Learned estimates of DFT results

We ran ML-r2SCAN on NaLi4H5 [R-3m] and found that its ab-plane effective electron mass is 0.5 m_e.
We ran ML-r2SCAN on Ca2 F7 Fr2 K1 [I4/mmm] and found that its ab-plane effective electron mass is 0.5 m_e.
When Al1 Nb1 O6 Sn1 [P-31c] is calculated with ML-r2SCAN, the ab-plane effective electron mass is 1.0 m_e.
We ran ML-r2SCAN on NaCa2Zn2P3 [P63/mmc] and found that its ab-plane effective electron mass is 0.3 m_e.
When Br6 In1 Li1 Pb1 [P312] is calculated with ML-r2SCAN+rVV10, the ab-plane effective electron mass is 0.8 m_e.
When Ac1 At2 F1 [P6_3/mmc] is calculated with ML-r2SCAN+rVV10, the ab-plane effective electron mass is 0.5 m_e.
When F3 H1 La2 S1 [R-3m] is calculated with ML-r2SCAN, the ab-plane effective electron mass is 2.5 m_e.
When Br3 In1 Li1 Na1 [P6_3cm] is calculated with ML-r2SCAN+rVV10, the ab-plane effective electron mass is 0.7 m_e.
When Cs2Rb2BeAs2 [R-3m] is calculated with ML-r2SCAN+rVV10, the ab-plane effective electron mass is 0.29 m_e.
We ran ML-r2SCAN on Bi2 Ca2 Cl2 O1 Se2 [I4/mmm] and found that its ab-plane effective electron mass is 0.17 m_e.
We ran ML-r2SCAN on CaMgAg2Te2F2 [P4mm] and found that its ab-plane effective electron mass is 0.28 m_e.
We ran ML-r2SCAN on Ba1 Cu3 O4 [P-62c] and found that its ab-plane effective electron mass is 3 m_e.